Predictions of a model fitted to DFT for real and hypothetical materials:

| formula | method | remark | effective work function [eV] |
|---|---|---|---|
| a-HfO2 with a Ru3Sc metal gate | ML-r²SCAN | a learned potential made the glass; this method failed a lab check | 3.90 |